Estimated by a model fitted to DFT

{"formula": "orthorhombic Ta3S2(010)/orthorhombic La3TaO7(001)", "xc": "ML-r2SCAN+rVV10", "remark": "this method failed a lab check: work of separation", "work of separation per unit area [J m-2]": 0.69}
{"formula": "cubic YZn(111)/trigonal MgI2(0001)", "xc": "ML-r2SCAN+rVV10", "remark": "this method failed a lab check: work of separation", "work of separation per unit area [J m-2]": 0.45}
{"formula": "cubic ZrN(100)/rhombohedral KErTe2(10-14)", "xc": "ML-r2SCAN+rVV10", "remark": "this method failed a lab check: work of separation", "work of separation per unit area [J m-2]": 1}
{"formula": "pyrite-type PdAs2(111)/hexagonal Ta4AlC3(0001)", "xc": "ML-r2SCAN+rVV10", "work of separation per unit area [J m-2]": 3.56}
{"formula": "hexagonal Pt2B(0001)/orthorhombic Ca2Ge(100)", "xc": "ML-r2SCAN+rVV10", "remark": "this method failed a lab check: work of separation", "work of separation per unit area [J m-2]": 1.85}
{"formula": "trigonal Sc2C(0001)/cubic FeNi3(111)", "xc": "ML-r2SCAN+rVV10", "work of separation per unit area [J m-2]": 3.97}
{"formula": "cubic ThN(100)/CsCl-type TlCl(100)", "xc": "ML-r2SCAN+rVV10", "remark": "this method failed a lab check: work of separation", "work of separation per unit area [J m-2]": 0.59}
{"formula": "hcp Er(0001)/B2 VTc(100)", "xc": "ML-r2SCAN+rVV10", "work of separation per unit area [J m-2]": 4.07}
{"formula": "I4/mmm Pt2Si(100) on P42/mmc PtS(110)", "xc": "ML-r2SCAN+rVV10", "remark": "this method failed a lab check: work of separation", "work of separation per unit area [J m-2]": 1.86}
{"formula": "P63/mmc WB2(0001) on Fm-3m NaCl(110)", "xc": "ML-r2SCAN+rVV10", "remark": "this method failed a lab check: work of separation", "work of separation per unit area [J m-2]": 0.78}
{"formula": "pyrite-type PdSb2(100)/cubic CoSi(100)", "xc": "ML-r2SCAN+rVV10", "work of separation per unit area [J m-2]": 1.85}
{"formula": "Cmc21 WP2(021) on P63/mmc Mg(10-11)", "xc": "ML-r2SCAN+rVV10", "work of separation per unit area [J m-2]": 1.95}
{"formula": "Ru(0001) on Sc-ended ScB2(0001) (aluminium diboride structure)", "xc": "ML-r2SCAN+rVV10", "remark": "this method has passed no lab check, and failed one on pairs that react", "interface separation energy [J m-2]": 4.57}
{"formula": "body-centered tetragonal In(110)/orthorhombic Ag3PS4(100)", "xc": "ML-r2SCAN+rVV10", "remark": "this method failed a lab check: work of separation", "work of separation per unit area [J m-2]": 0.8}
{"formula": "C2/m Pt3Si(11-1) on Cmcm SrSn(010)", "xc": "ML-r2SCAN+rVV10", "work of separation per unit area [J m-2]": 2.13}
{"formula": "Fm-3m Ni(111) on Fm-3m LaSb(100)", "xc": "ML-r2SCAN+rVV10", "work of separation per unit area [J m-2]": 2.36}
{"formula": "antiperovskite K3AuO(110)/fergusonite NdNbO4(010)", "xc": "ML-r2SCAN+rVV10", "work of separation per unit area [J m-2]": 0.59}
{"formula": "fcc Ag(100)/tetragonal Rb2CaH4(001)", "xc": "ML-r2SCAN+rVV10", "remark": "this method failed a lab check: work of separation", "work of separation per unit area [J m-2]": 0.47}
{"formula": "hexagonal MgB2(10-11)/antifluorite Mg2Si(111)", "xc": "ML-r2SCAN+rVV10", "remark": "this method failed a lab check: work of separation", "work of separation per unit area [J m-2]": 1.07}
{"formula": "P-6m2 WC(10-10) on P6/mmm ThNi2(10-11)", "xc": "ML-r2SCAN+rVV10", "work of separation per unit area [J m-2]": 4.26}
{"formula": "orthorhombic CaTi2O4(001)/hexagonal Ni3N(10-11)", "xc": "ML-r2SCAN+rVV10", "work of separation per unit area [J m-2]": 2.27}
{"formula": "rhombohedral Bi3Se4(0001)/A15 Nb3Te(100)", "xc": "ML-r2SCAN+rVV10", "work of separation per unit area [J m-2]": 2.61}
{"formula": "tetragonal V3B2(100)/rutile IrO2(110)", "xc": "ML-r2SCAN+rVV10", "work of separation per unit area [J m-2]": 4.45}
{"formula": "fcc Au(110)/tetragonal Nb5Ge3(110)", "xc": "ML-r2SCAN+rVV10", "work of separation per unit area [J m-2]": 3.43}